Estimates only: a machine-learned model predicted what each named method would give, and no value below is a calculation or measurement. Some random noise has been added.

If you need the binding energy (positive if they attract) (between neutral defects) for an interstitial ruthenium atom complexed with an interstitial tantalum atom in α-germanium, ML-estimated DFT-HSE06 gives 1.55 eV.
In ML-estimated DFT-HSE06, the E$_{b}$ (isolated defects minus complex) for neutral defects associated with the vacancy-Mo pair (VGe–MoGe) in α-Ge is 1.8 eV.
In the ML-estimated DFT-HSE06 description of the vacancy-centred SnSbV cluster in Si-I, the total association energy (energy released when the vacancy and all dopants come together, all species neutral) is about 2.67 eV.
Applied to the complex formed by substitutional cadmium on the silicon site and substitutional vanadium on the silicon site in zinc-blende SiGe (alloy in an ordered configuration), ML-estimated DFT-HSE06 gives the pair binding energy (neutral pair from neutral constituents, energy released on pairing) as 1.3 eV.
The table lists the ML-estimated DFT-HSE06 binding energy of the complex (positive if bound) for neutral defects for Zr on Si's site next to interstitial Cr in diamond cubic Si (Fd-3m) as 0.9 eV.
For the complex formed when an extra Ru atom between lattice sites joins a vacancy with two S on neighbouring lattice sites in silicon-I (remark: all defects neutral), the ML-estimated DFT-HSE06 interstitial trapping energy is 2.0 eV.
In ML-estimated DFT-HSE06, the binding energy (positive if they attract) (between neutral defects) associated with the La-Pd pair (La_{Si}–Pd_{Si}) in zinc blende Si₀.₅Ge₀.₅ (chemically ordered alloy) is 1.1 eV.
Question: For a monovacancy with two As and two Ga substituted in its first shell in Si, what is the total complex binding energy (summed formation energies of the neutral constituents minus that of the neutral cluster) in ML-estimated DFT-HSE06? Answer: about 6.66 eV.
